# Values estimated by a neural network (not simulated directly)

## Zn₃AsIBr₂ [Pm]
ML-r²SCAN+rVV10 results
electron effective mass: 0.21 m_e